Estimated by a model fitted to DFT

Ga(001) (Cmce) on a LaZn(110) (Pm-3m) substrate by surrogate r2SCAN+rVV10 => work of separation W_sep 2.21 J m-2
Fm-3m YB12(110) on R-3 MgPdF6(01-12) by surrogate r2SCAN+rVV10 (remark: this method failed a lab check: work of separation) => work of separation W_sep 3.88 J m-2
Cmcm Y3Ge4(001) on C2/c LuNbO4(010) by surrogate r2SCAN+rVV10 (remark: this method failed a lab check: work of separation) => work of separation W_sep 1.27 J m-2
Ta2N(0001) (P-31m) on a Re(10-10) (P63/mmc) substrate by surrogate r2SCAN+rVV10 => work of separation W_sep 6.53 J m-2
Ti2AlN(0001) (P63/mmc) on a ZnAs2(100) (P21/c) substrate by surrogate r2SCAN+rVV10 (remark: this method failed a lab check: work of separation) => work of separation W_sep 2.41 J m-2
HfRu(100) (Pm-3m) on a La(0001) (P63/mmc) substrate by surrogate r2SCAN+rVV10 => work of separation W_sep 4.22 J m-2
I4/mmm In(101) on Pm-3m TmMg(100) by surrogate r2SCAN+rVV10 => work of separation W_sep 2.33 J m-2
Ga(010) on BeAl2O4(100) (olivine structure) by surrogate r2SCAN+rVV10 (remark: this method failed a lab check: a work of adhesion's change between two substrates) => work of separation W_sep 1.37 J m-2
W(110) (Pm-3n) on a Ti(10-11) (P63/mmc) substrate by surrogate r2SCAN+rVV10 => work of separation W_sep 5.38 J m-2
Pm-3m RuAl(110) on P213 FeSi(100) by surrogate r2SCAN+rVV10 (remark: this method failed a lab check: work of separation) => work of separation W_sep 4.54 J m-2
Li(100) (Im-3m) on a Cs2P3(100) (Fmmm) substrate by surrogate r2SCAN+rVV10 (remark: this method failed a lab check: work of separation) => work of separation W_sep 0.45 J m-2
NbSi2(0001) (P6222) on a Mo2N(001) (I41/amd) substrate by surrogate r2SCAN+rVV10 => work of separation W_sep 4.04 J m-2
P63/mmc Cr2AlC(0001) on I4/mmm NbPd3(101) by surrogate r2SCAN+rVV10 => work of separation W_sep 4.86 J m-2
P63/mmc Ru(10-11) on Pmmn Ag3Sn(021) by surrogate r2SCAN+rVV10 => work of separation W_sep 3.1 J m-2
P6/mmm LaZn5(10-10) on P42/mnm IrO2(110) by surrogate r2SCAN+rVV10 => work of separation W_sep 3.83 J m-2
ZrMo2(111) (Fd-3m) on a WS2(0001) (P63/mmc) substrate by surrogate r2SCAN+rVV10 (remark: this method failed a lab check: work of separation) => work of separation W_sep 1.84 J m-2
Ni2In3(01-11) (P-3m1) on a LaZn(110) (Pm-3m) substrate by surrogate r2SCAN+rVV10 => work of separation W_sep 2.14 J m-2
SrSi6N8(100) (Imm2) on a PbBrF(001) (P4/nmm) substrate by surrogate r2SCAN+rVV10 => work of separation W_sep 0.58 J m-2
Immm Nb3B4(001) on P63mc CdSe(11-20) by surrogate r2SCAN+rVV10 (remark: this method failed a lab check: work of separation) => work of separation W_sep 2 J m-2
Cd(0001)/LaInO3(100) interface by surrogate r2SCAN+rVV10 (remark: this method failed a lab check: a work of adhesion's change between two substrates) => work of separation W_sep 0.75 J m-2
Th(111) (Fm-3m) on a CuAl2(110) (I4/mcm) substrate by surrogate r2SCAN+rVV10 => work of separation W_sep 2.61 J m-2
Nb6C5(021) (C2/m) on a CrB(111) (Cmcm) substrate by surrogate r2SCAN+rVV10 => work of separation W_sep 3.51 J m-2
CoGe(100) (C2/m) on an InBO3(10-14) (R-3c) substrate by surrogate r2SCAN+rVV10 (remark: this method failed a lab check: work of separation) => work of separation W_sep 0.92 J m-2
CoPt(101) (P4/mmm) on a BeSiN2(100) (Pna21) substrate by surrogate r2SCAN+rVV10 (remark: this method failed a lab check: work of separation) => work of separation W_sep 2.67 J m-2